Estimated by a model fitted to DFT

ML-predicted HSE06 run on 4H-SiC, Pt–Sn complex (Pt_Si–Sn_Si) finished: binding energy (positive if they attract) (Fermi level at mid-gap) = -0.01 eV
estimated r²SCAN run on bixbyite In2O3, Ge interstitial migration, q=+4 finished: migration barrier = 1.48 eV
ML-predicted HSE06 run on alpha-Al2O3, Zr–Fe complex (Zr_Al–Fe_i) (remark: shallow levels aren't counted) finished: transition level above valence band (+4/+3) = 1 eV
ML-r²SCAN run on fluorite-type CaF2, As interstitial migration, q=+3 finished: migration barrier = 1.9 eV
ML-HSE06 run on c-Si, Ag–Na complex (Ag_Si–Na_i) (remark: shallow levels aren't counted) finished: transition level above valence band (-1/-2) = 1.14 eV
ML-estimated r²SCAN run on rutile TiO2, diffusion of the Zn_Ti-V_Ti complex, q=-6 finished: migration barrier = 1.58 eV
surrogate HSE06 run on monoclinic HfO2 [P21/c], Ba–Cd complex (Ba_Hf–Cd_Hf) (remark: shallow levels aren't counted) finished: transition level below conduction band (-3/-4) = 3.2 eV
surrogate HSE06 run on wurtzite GaN, Be–N complex (Be_Ga–N_Ga) finished: binding energy (positive if they attract) (Fermi level at the conduction band's bottom) = -0.06 eV